Machine-learning estimates, not calculations

compound; symmetry; system; theory; remark; result
hexagonal La2O3; -; one Sn atom in place of a host La atom directly beside the N-on-O substitution; ML-HSE06; -; binding energy (positive if they attract) (N_O(+2) + Sn_La(+1) → N_O–Sn_La(+3)) 0.75 eV
3C-SiC; -; nearest-neighbour pair of one Bi atom in place of a host Si atom and a single Mg atom replacing Si; surrogate HSE06; -; binding energy of the pair in charge state +1 0.16 eV
α-quartz SiO2; -; N on O's site next to Te on O's site; estimated HSE06; shallow levels aren't counted; +1/0 level relative to the VBM 3.2 eV
monoclinic HfO2; -; extra, interstitial Fe atom beside a Si atom occupying a Hf site; ML-predicted HSE06; shallow levels aren't counted; ε(+2/+1) above the valence band maximum 2.6 eV
sphalerite-type CdTe; -; Zn substituting for Cd directly beside one Nb atom in place of a host Cd atom; estimated HSE06; shallow levels aren't counted; transition level above valence band (+1/0) 1.41 eV
monoclinic ZrO2; -; nearest-neighbour pair of one Ag atom in place of a host Zr atom and a single C atom replacing Zr; estimated HSE06; -; binding energy associated with Ag_Zr(0) + C_Zr(0) → Ag_Zr–C_Zr(0) 1.4 eV
beta-Ga2O3; C2/m; substitutional phosphorus on the gallium sublattice next to a gallium interstitial; ML-HSE06; -; binding energy for P_Ga(+2) + Ga_i(+3) → P_Ga–Ga_i(+5) -1.51 eV
alpha-Al2O3; R-3c; substitutional Sr on the Al site directly beside the Mo-on-Al substitution; surrogate HSE06; shallow levels aren't counted; ε(+1/0) above the valence band maximum 3.13 eV
w-AlN; -; C on the Al site next to substitutional Si on the Al sublattice; surrogate HSE06; -; complex binding energy with E_F at the conduction band's bottom 2.33 eV
HfSiO4; I41/amd; interstitially diffusing I in the +3 charge state, zircon-type; ML-estimated r2SCAN; -; activation energy for migration 1.41 eV
germanium; -; P-on-Ge substitution immediately neighbouring a single Te atom replacing Ge; estimated HSE06; shallow levels aren't counted; energy of the +2/+1 transition above the valence band top 0.15 eV
zinc-blende ZnS; F-43m; first-neighbour pair formed by Be substituting for Zn and C at an interstitial site; ML-estimated HSE06; -; fixed-charge binding energy (q = +2) 1.15 eV
HfZrO4; Pc; Fe_Zr-Ti_Zr complex, an ordered alloy; ML-HSE06; -; complex binding energy with E_F at mid-gap 0.11 eV
wurtzite GaN; P63mc; one C atom in an interstitial position and the Cu interstitial on neighbouring sites; surrogate HSE06; -; pair binding energy at total charge +3 -0.4 eV
C; Fd-3m; N_C-Na_i pair; ML-estimated HSE06; -; complex binding energy with E_F at the conduction band's bottom 2.7 eV
ZB InP; -; first-neighbour pair formed by an interstitial C atom and substitutional Se on the P site; ML-estimated HSE06; -; binding energy for E_F pinned at the conduction band's bottom 0.57 eV
Si-I; -; interstitial vanadium atom paired with a substitutional Zn dopant; ML-HSE06; shallow levels aren't counted; transition level above valence band (+1/0) 0.44 eV
InGaZnO4; P2/m; one Al atom in place of a host Ga atom immediately neighbouring one Mg atom in place of a host Ga atom, an ordered alloy; ML-predicted HSE06; -; complex binding energy with E_F at the valence band's top 0.08 eV
rock-salt MgO; -; complex of carbon on the oxygen site and yttrium substituting for magnesium; estimated HSE06; -; energy lowering upon pairing, C_O(-1) + Y_Mg(+1) → C_O–Y_Mg(0) 0.93 eV
zinc-blende GaAs; F-43m; Ag on Ga's site next to S on As's site; ML-HSE06; shallow levels aren't counted; position of the 0/-1 level above the VBM 0.3 eV
Y2O3; Ia-3; vacancy-mediated niobium diffusion, bixbyite, on Y's site, paired with a vacancy of Y, charge -3; ML-predicted r2SCAN; -; migration energy 3.03 eV
bulk 2H-MoS2; -; Al on Mo's site next to W on Mo's site; ML-estimated HSE06; -; complex binding energy for total charge -2 -0.09 eV
Si2N2O; Cmc21; nearest-neighbor pair of a H atom at an interstitial site and a vacant O site; estimated HSE06; shallow levels aren't counted; position of the -1/-3 level above the VBM 6.6 eV